Machine-learning estimates, not calculations

{"formula": "Im-3m V(100) on Pa-3 PdAs2(111)", "xc": "estimated r2SCAN+rVV10", "W_sep [J/m^2]": 3.84}
{"formula": "Cmcm LaRh(010) on Pm-3n Nb3Pt(100)", "xc": "estimated r2SCAN+rVV10", "W_sep [J/m^2]": 2.9}